{"compound": "Ba3PdZn2", "space_group": "C2/m", "method": "ML-DFT-r2SCAN", "Drude plasma frequency [eV]": 2.18}
{"compound": "LaInO3/Y0.5La0.5ScO3, (001) orientation, at the in-plane lattice constant of PrScO3", "method": "an ML model of a dielectric-dependent hybrid + SOC", "remark": "this method failed a lab check", "conduction-band edge of La0.5Y0.5ScO3 above that of LaInO3 [eV]": 1.14}
{"compound": "Ag2Zn2F7", "space_group": "P-1", "method": "ML-DFT-r2SCAN", "hole eff. mass [m0]": 8.1}
{"compound": "MgTe0.25S0.75/Al0.0625Ga0.9375As0.4375Sb0.5625, (001) orientation, at the in-plane lattice constant of InP", "method": "ML-HSE06 + SOC", "remark": "this method failed a lab check", "conduction-band edge of Al0.0625Ga0.9375As0.4375Sb0.5625 above that of MgS0.75Te0.25 [eV]": -0.51}